Learned estimates of DFT results for known or invented materials:

| formula | method | remark | work of separation W_sep [J m-2] |
|---|---|---|---|
| CuPd (110)/MgB2 (10−11) (aluminium diboride type) interface | ML-r2SCAN+rVV10 | this method failed a lab check | 3.25 |
| Na (110)/Li3PO4 (010) (lithiophosphate type) interface | ML-r2SCAN+rVV10 | this method failed a lab check | 0.25 |
| Ce (001)/B-terminated NbB2 (0001) (aluminium diboride type) interface | ML-r2SCAN+rVV10 | this method failed a lab check | 4.58 |
| Au (001)/Ta-terminated Ta2AlC (0001) (211 MAX type) interface | ML-r2SCAN+rVV10 | this method failed a lab check | 4.37 |